At the ML-r2SCAN shifted to the HSE06 gap level, In2HfO5 (space group Cmcm) shows a refractive index nc at 589 nm of 1.94.